Y₂CdCoO₆ (space group No. 148)
functional: ML-r2SCAN+U
ΔE to next CB (same spin): 0.1 eV

W₂ReRh₃ (space group No. 13)
functional: ML-r2SCAN
calculated density: 17 g/cm^3

RhV₂Te₆ (space group No. 12)
functional: ML-r2SCAN+rVV10
elastic stiffness constant C13: 24 GPa

SrRh₂SiAs (space group No. 107)
functional: ML-r2SCAN
universal anisotropy factor A_U: 1.3

Y4BiP3 (space group P63/mmc)
functional: ML-r2SCAN+rVV10
450 nm reflectance: 35 %

La₄Cu₂Sn₇Ir₆ (space group No. 6)
functional: ML-r2SCAN
average interband contribution to Im(ε) in the 800–2500 nm range: 33

YNi₄B (space group No. 191)
functional: ML-r2SCAN
hyperbolic window width: 0.00 eV

CrPd₃PtPb₂ (space group No. 83)
functional: ML-r2SCAN
square root of the mean-square Fermi velocity: 3.6 ×10⁵ m/s

ZrIrPdZn (space group I-4m2)
functional: ML-r2SCAN
universal anisotropy factor A_U: 1.1

lithium gallium disulfide (LiGaS₂) (space group No. 33)
functional: ML-r2SCAN
max. coupling kt²: 0.9 %

BaCd(CO3)2 (space group P21/m), at 300 K
functional: ML-r2SCAN
lattice contribution to the thermal conductivity with 100 nm grains: 1.1 W m⁻¹ K⁻¹

hexagonal Zr(0001)/monoclinic Ta₂O₅(100) Schottky contact
functional: ML-r2SCAN+rVV10 with HSE06 band edges
remark: this method failed a lab check
p-type barrier height: 4.3 eV

Tb₂CdSn₂ (space group No. 127)
functional: ML-r2SCAN
universal anisotropy factor A_U: 0.9

Ho₂Zn₂Sn (space group No. 127)
functional: ML-r2SCAN
longitudinal acoustic velocity: 3.9 km/s

LaCoS₃ (space group No. 62)
functional: ML-r2SCAN shifted to the HSE06 gap
direct absorption edge (α = 1 μm⁻¹): 1.1 eV

Y₂SrZrO₆ (space group No. 14)
functional: ML-r2SCAN, of the electrons alone, at long wavelengths
birefringence Δn: 0.05